Wherever a method is named below, the value is a machine-learned estimate of what it would give, not a calculation or measurement. Some random noise has been added.

The short answer is that the surrogate HSE Eb for neutral defects (energy released on pairing) for Sr on Cd's site next to interstitial Ti in zinc-blende CdTe (F-43m) is 0.55 eV.
Method: surrogate r²SCAN; property: dopant segregation energy; structure: substitutional tin on the Ge site placed at the MoSi$_2$-on-Ge(111) interface (remark: an idealized interface); value: about -0.4 eV.
Evaluating the pair stabilization energy (energy saved by combining two neutral defects into a neutral complex) for single-layer MoS$_2$ with chlorine substituting for S sitting right next to an adsorbed titanium atom with surrogate HSE gives 3.2 eV.
For the binding energy Eb (> 0 is attractive) for neutral pair from neutral constituents of the cobalt-sulfur pair (Co(i)–S(i)) in Si-I, surrogate HSE yields 1.37 eV.
The surrogate HSE data give the binding energy E_b (positive if bound) for neutral pair from neutral constituents for a pair made of Cl replacing O and Ta replacing Al in rhombohedral lanthanum aluminium oxide as -1.2 eV.
The short answer is that the surrogate HSE binding energy (positive if they attract) (between neutral defects) for the B-Nb pair (B(Ge)–Nb(Ge)) in zinc-blende SiGe (F4̄3m, modeled as an ordered alloy) is about 0.85 eV.
Question: For a substitutional tin atom where ZrSi (FeB type) meets Ge(100) (remark: an idealized interface), what is the dopant segregation energy in surrogate r²SCAN? Answer: -0.40 eV.
With surrogate HSE, the binding energy (positive if they attract) (between neutral defects) for Sr on Ga's site next to Ta on Ga's site in zinc-blende GaAs (F-43m) is 1.8 eV.
Turning to Au(111) on RuO$_2$(110) (rutile structure) with 3/4 ML of carbon trapped beneath the film (remark: not checked against measurements), the surrogate r²SCAN interfacial work of separation amounts to 0.3 J/m2.
The pairing energy (neutral pair from neutral constituents, energy cost of separating the pair) that surrogate HSE assigns to Zn on Si's site next to interstitial Nb in zinc-blende SiGe (F-43m, an ordered alloy) is about 2.0 eV.
For the association energy (neutral defects, positive means attraction) of the (W_{C} + Bi_{C}) complex in diamond (carbon), surrogate HSE yields about 4.04 eV.
According to surrogate r2SCAN+rVV10, the work of separation after relaxation for the NiAl(110)/N-terminated Ta$_2$N($\bar{1}$2$\bar{1}$1) (ε-Fe2N structure) interface after the addition of 11.8 atoms/nm² of carbon (remark: this method has passed no lab check, and failed one on pairs that react) equals 2.1 J/m2.
The short answer is that the surrogate r²SCAN segregation energy (dopant energy at the best interface site minus that inside the semiconductor) for selenium at a site normally held by Si at the boundary between Si(100) and a film of a-Y$_{0.8}$Al$_{0.2}$O$_{1.5}$ (remark: an idealized interface; a learned potential made the glass) is -0.8 eV.
Entry for the dopant-decorated vacancy BeSnV in diamond cubic Si (Fd-3m) (remark: all defects neutral): surrogate HSE total cluster binding energy = 2.7 eV.
Method: surrogate r²SCAN; property: solute segregation energy (energy with the dopant at its preferred interface site less that with it in the semiconductor); structure: one tungsten atom in an interstitial position at the Si(111) face beneath a layer of IrGe (remark: an idealized interface); value: -2.11 eV.
